At the ML-DFT-r2SCAN level, MgSc5N6 (space group C2/m, monoclinic) shows a R at the reflectance dip of 14.5 %.

At the ML-DFT-r2SCAN level, Mg6Si14Ni15Os (space group P4mm, tetragonal) shows a SOC-corrected cohesive energy of 4.62 eV atom⁻¹.

According to ML-DFT-r2SCAN, Sc4CoCu2Ga (space group R-3m, rhombohedral) has a universal anisotropy index A^U of 0.31.

According to ML-r²SCAN+U, NiMn2CoO6 (space group P1, triclinic) has a vibrational free energy F_vib at T = 200 K of 67.0 meV/atom.

At the ML-DFT-r2SCAN level, C20H20N2O8Zn (space group P-1, triclinic) shows a r2SCAN gap without SOC of 2.36 eV.

At the ML-DFT-r2SCAN level, La2Cu2Au3 (space group Cmcm, orthorhombic) shows a lowest of the three principal unscreened plasma energies of 2.82 eV.

At the ML-DFT-HSE06 level, Na5H4F (space group R-3m, rhombohedral) shows a predicted band gap including spin-orbit coupling of 4.93 eV.

According to ML-DFT-r2SCAN, SrLa3Ru (space group Cmmm, orthorhombic) has an absorptive part of the interband relative permittivity at 5 eV of 3.91.

According to ML-r²SCAN with HSE06 band edges, V(O) in La2Be5Mo3O17 (space group P1, triclinic) (in the growth limit that most favours this defect) (remark: further charges may be stable) has a defect formation energy of the 0 charge state for EF at the valence band edge of 2.43 eV.

According to ML-DFT-r2SCAN, Y2AlC (space group P63/mmc, hexagonal) has a Debye-averaged speed of sound of 3.45 km s⁻¹.

According to ML-DFT-r2SCAN, NaBa3Pu2O9 (space group Cm, monoclinic) has an energy offset of the next same-spin conduction band of 0.05 eV.

According to ML-r²SCAN+rVV10, a-Ta2O5-BaO-Nb2O5 (molar ratio 34.3:50.7:14.9) (remark: a learned potential made the glass) has an average number of nearest neighbors per cation of 6.42.